# Approximate values from a learned model for possibly hypothetical materials (not calculations)

formula; symmetry; method; result
AgScSe2; I4_1/amd, #141; ML-DFT-r2SCAN; shear modulus 29 GPa
C5H3ClCuNS; P2_1/c, #14; ML-r²SCAN+rVV10; hole mass 6 m_e
defect chalcopyrite MnGa2Se4; -; ML-r²SCAN and PBEsol+U; static dielectric constant 10
Ni4H3; Pm-3m, #221; ML-DFT (LDA); bulk modulus 243 GPa